Estimates for ideal, clean interfaces

Formula  Method  Remark  Ideal work of separation (W_sep) [J/m2]
hexagonal Tb(0001)/monoclinic Co2Al9(001)  ML-predicted r2SCAN+rVV10  -  3.2
tetragonal Sr2TiO4(001)/cubic KCl(100)  ML-predicted r2SCAN+rVV10  -  0.3
trigonal Co2AlSi2(01-11)/orthorhombic ScGe(010)  ML-predicted r2SCAN+rVV10  -  2.4
cubic YB6(110)/orthorhombic CaAg(001)  ML-predicted r2SCAN+rVV10  -  2.7
cubic SiC2N4(100)/tetragonal AgAlTe2(101)  ML-predicted r2SCAN+rVV10  -  1
W(110) [Im-3m]/cubic TbAs(100)  ML-predicted r2SCAN+rVV10  -  2.5
Fm-3m Rh(110) on Pm-3m PbTiO3(110)  ML-predicted r2SCAN+rVV10  this method failed a lab check: work of separation  2.2
cubic CaF2(110)/rhombohedral Sr3V2O8(01-12)  ML-predicted r2SCAN+rVV10  -  1.1